ML estimates for real and hypothetical materials (not calculations).

Q: What does ML-r²SCAN give for Lu15ScZr16O56 in C2?
A: The total magnetic moment per atom is 0.000 Bohr magnetons per atom.

Q: What does ML-r²SCAN give for Mg4Si2NiPt3 in P-1?
A: The plasma frequency along the direction where it is lowest is 3.36 eV.